To the reader: each result here is what a machine-learned model estimates the named functional would give, not a calculation or measurement. Some random noise has been added.

The segregation energy per atom (most stable interface position minus a position inside the semiconductor) obtained with surrogate r2SCAN for Te on the Si sublattice at the interface of TiSe on Si(001) (remark: an idealized interface) is -2.5 eV.
In this work, the defect-pair binding energy for an interstitial Al atom and substitutional Si on the Se site on neighbouring sites in bulk 2H-WSe2 (remark: all defects neutral) at the surrogate HSE06 level is 2.17 eV.
If you need the dopant segregation energy for Be on a host lattice site at the PdSi/Si(110) interface (remark: an idealized interface), surrogate r2SCAN gives about -1.24 eV.
With surrogate HSE06, the neutral-state binding energy for the nearest-neighbour pair of Mn at an interstitial site and a single Co interstitial in HfSiO4 is 0.74 eV.
The energy of segregation (dopant at the optimal interface site minus dopant in the semiconductor) obtained with surrogate r2SCAN for Pd5B2 on Si(111) with substitutional In on the Si site at the interface (remark: an idealized interface) is -1.23 eV.
For one Be atom in place of a host Si atom at the plane of contact between Mo3Ge (A15) and Si(001) (remark: an idealized interface), the surrogate r2SCAN segregation energy (final minus initial energy as the dopant leaves the semiconductor interior for the best interface site) is -1.85 eV.
